Surrogate-model predictions

crystal; method; work of separation per unit area [J/m^2]
Pnma PtGe(101)/Pm3̄m VTc(111) junction; estimated r2SCAN+rVV10; 4.38
P4₂/mmc PtS(101)/P6₃/mmc InSe(0001) junction; estimated r2SCAN+rVV10; 0.28
Im3̄m W(111)/Fm3̄m ZrB₁₂(111) junction; estimated r2SCAN+rVV10; 5.58
Fm3̄m PbSe(111)/P4₂/mnm GeO₂(101) junction; estimated r2SCAN+rVV10; 0.44